Values estimated by a neural network for possibly hypothetical materials (not calculations):

NaHf2Al8Si4Au (R-3m) was studied in ML-r2SCAN meta-GGA, where its incompressibility equals 87 GPa.